# Learned estimates of DFT results for real and hypothetical materials

With ML-r²SCAN with HSE06 band edges, we obtain for O vacancy in Gd2O3 (space group C2/m) (in the growth that favours it most) (remark: further charges may be stable) an energy of formation for net charge +2 with the electron chemical potential at the VBM of -6.8 eV.
Calculations on Sn on Se's site in Sr2SnSe4 (space group Ama2) (in the growth that favours it most) with ML-r²SCAN+rVV10 with HSE06 band edges (remark: further charges may be stable) yield an energy of formation for net charge +2 with the electron chemical potential at the VBM of -0.3 eV.
With ML-r²SCAN with HSE06 band edges, we obtain for a missing N atom (VN) in CaN2Si (space group Pna2_1, No. 33) (at the allowed chemical potentials that minimize its formation energy) (remark: further charges may be stable) an energy of formation for net charge +2 with the electron chemical potential at the VBM of -1.7 eV.
With ML-r²SCAN+rVV10 with HSE06 band edges, we obtain for Fe substituting for In (FeIn) in indium gallium arsenide (InGaAs2) (space group P-4m2, No. 115) (at the allowed chemical potentials that minimize its formation energy) (remark: further charges may be stable) an energy of formation for net charge +2 with the electron chemical potential at the VBM of 1.9 eV.
Calculations on the O self-interstitial (O_i) in M-O4TaYb (at the allowed chemical potentials that minimize its formation energy) with ML-r²SCAN with HSE06 band edges (remark: further charges may be stable) yield an energy of formation for net charge +2 with the electron chemical potential at the VBM of 1.5 eV.
Calculations on the S self-interstitial (S_i) in FeK2P2S6 (space group P2_1/c, No. 14) (at the allowed chemical potentials that minimize its formation energy) with ML-r²SCAN with HSE06 band edges (remark: further charges may be stable) yield an energy of formation for net charge +2 with the electron chemical potential at the VBM of 0.5 eV.
With ML-r²SCAN with HSE06 band edges, we obtain for Ga vacancy in AuMg2GaS4 (space group I-42m) (in the growth that favours it most) (remark: further charges may be stable) an energy of formation for net charge +2 with the electron chemical potential at the VBM of 1.8 eV.
With ML-r²SCAN+rVV10 with HSE06 band edges, we obtain for Ni on Ga's site in Ag2GaAlSe4 (space group I-4) (in the growth that favours it most) (remark: further charges may be stable) an energy of formation for net charge +2 with the electron chemical potential at the VBM of 1.3 eV.
Calculations on Sc substituting for Nb (ScNb) in niobium molybdenum oxide (Nb2MoO8) (space group P1, No. 1) (at the allowed chemical potentials that minimize its formation energy) with ML-r²SCAN with HSE06 band edges (remark: further charges may be stable) yield an energy of formation for net charge +2 with the electron chemical potential at the VBM of 0.6 eV.
Calculations on a missing As atom (VAs) in As4GeMg2Si (space group I-4, No. 82) (at the allowed chemical potentials that minimize its formation energy) with ML-r²SCAN+rVV10 with HSE06 band edges (remark: further charges may be stable) yield an energy of formation for net charge +2 with the electron chemical potential at the VBM of 2.2 eV.
Calculations on a Sc-on-W antisite (ScW) in scandium tungsten oxide (Sc2W2O9) (space group Pbcn, No. 60) (at the allowed chemical potentials that minimize its formation energy) with ML-r²SCAN with HSE06 band edges (remark: further charges may be stable) yield an energy of formation for net charge +2 with the electron chemical potential at the VBM of 2.7 eV.
With ML-r²SCAN+rVV10 with HSE06 band edges, we obtain for a missing Te atom (VTe) in Cd5S4Te (space group I-4m2, No. 119) (at the allowed chemical potentials that minimize its formation energy) (remark: further charges may be stable) an energy of formation for net charge +2 with the electron chemical potential at the VBM of 0.0 eV.